Q: What does ML-r2SCAN + spin-orbit coupling give for Sr8Mg8Sb8BrF7 (P2_1/c)?
A: The spin splitting ΔEVB is 0.00 meV.

Q: What does ML-r2SCAN + spin-orbit coupling give for Zr(SeO4)2 (Pnma)?
A: The spin splitting ΔEVB is 0.00 meV.

Task: estimate the ML-r2SCAN + spin-orbit coupling result for Ba4Th3ZrH8F32 (Cmc2_1).
Answer: spin splitting ΔEVB 1.64 meV

Q: What does ML-r2SCAN + spin-orbit coupling give for Sn4SeS3 (P-1)?
A: The spin splitting ΔEVB is 0.00 meV.